{"compound": "Cu₂Ir(10-13) surface", "space_group": "#164", "method": "ML-DFT (r2SCAN)", "vacuum work function [eV]": 5.0}